silicon aluminum oxide glass (Al/(Si+Al) = 0.44); ML-DFT (r2SCAN) (remark: a learned potential made the glass); formation energy -2.98 eV/atom